{"compound": "4H-SiC covered by Al₀.₈Ga₀.₂O₁.₅", "method": "ML-r2SCAN with hybrid band edges", "remark": "a learned potential made the glass; this method failed a lab check", "conduction band offset (barrier for electrons) [eV]": 0.38}
{"compound": "Ga₂AsSb covered by Nd₀.₉Hf₀.₁O₁.₅₅", "method": "ML-r2SCAN with hybrid band edges", "remark": "a learned potential made the glass; this method failed a lab check; 4f levels left out", "conduction band offset (barrier for electrons) [eV]": 2.31}
{"compound": "4H-SiC covered by Al₀.₆Ga₀.₄O₁.₅", "method": "ML-r2SCAN with hybrid band edges", "remark": "a learned potential made the glass; this method failed a lab check", "conduction band offset (barrier for electrons) [eV]": -0.03}
{"compound": "silicon covered by Be₀.₆Hf₀.₄O₁.₄", "method": "ML-r2SCAN with hybrid band edges", "remark": "a learned potential made the glass; this method failed a lab check", "conduction band offset (barrier for electrons) [eV]": 1.97}
{"compound": "monolayer tungsten diselenide covered by Ta₂Zr₂O₉", "method": "ML-r2SCAN with hybrid band edges", "remark": "a learned potential made the glass; this method failed a lab check", "conduction band offset (barrier for electrons) [eV]": 0.59}
{"compound": "amorphous Ga0.8Al0.2O1.5 on 4H-SiC", "method": "ML-r2SCAN with hybrid band edges", "remark": "a learned potential made the glass; this method failed a lab check", "conduction band offset (barrier for electrons) [eV]": -0.76}
{"compound": "gallium nitride covered by Ca₀.₆Ti₀.₄O₁.₄", "method": "ML-r2SCAN with hybrid band edges", "remark": "a learned potential made the glass; this method failed a lab check", "conduction band offset (barrier for electrons) [eV]": 1.55}
{"compound": "monolayer tungsten diselenide covered by Al₀.₅Zr₀.₅O₁.₂₇N₀.₃₂", "method": "ML-r2SCAN with hybrid band edges", "remark": "a learned potential made the glass; this method failed a lab check", "conduction band offset (barrier for electrons) [eV]": 1.09}
{"compound": "monolayer tungsten disulfide covered by Ti₀.₈Zr₀.₂O₂", "method": "ML-r2SCAN with hybrid band edges", "remark": "a learned potential made the glass; this method failed a lab check", "conduction band offset (barrier for electrons) [eV]": 0.18}
{"compound": "monolayer tungsten diselenide covered by lanthanum phosphate", "method": "ML-r2SCAN with hybrid band edges", "remark": "a learned potential made the glass; this method failed a lab check", "conduction band offset (barrier for electrons) [eV]": 2.85}
{"compound": "gallium nitride covered by Ba₂Sc₂O₅", "method": "ML-r2SCAN with hybrid band edges", "remark": "a learned potential made the glass; this method failed a lab check", "conduction band offset (barrier for electrons) [eV]": 1.55}
{"compound": "gallium nitride covered by La₀.₈Ba₀.₂O₁.₄", "method": "ML-r2SCAN with hybrid band edges", "remark": "a learned potential made the glass; this method failed a lab check", "conduction band offset (barrier for electrons) [eV]": 1.52}
{"compound": "gallium nitride covered by Lu₀.₆Sc₀.₄O₁.₅", "method": "ML-r2SCAN with hybrid band edges", "remark": "a learned potential made the glass; this method failed a lab check", "conduction band offset (barrier for electrons) [eV]": 1.54}
{"compound": "monolayer tungsten disulfide covered by P₀.₆Ga₀.₄O₂.₁", "method": "ML-r2SCAN with hybrid band edges", "remark": "a learned potential made the glass; this method failed a lab check", "conduction band offset (barrier for electrons) [eV]": 1.49}
{"compound": "silicon covered by La₀.₈Ta₀.₂O₁.₇", "method": "ML-r2SCAN with hybrid band edges", "remark": "a learned potential made the glass; this method failed a lab check", "conduction band offset (barrier for electrons) [eV]": 1.87}
{"compound": "4H-SiC covered by Hf₀.₇Ta₀.₃O₂.₁₅", "method": "ML-r2SCAN with hybrid band edges", "remark": "a learned potential made the glass; this method failed a lab check", "conduction band offset (barrier for electrons) [eV]": 0.64}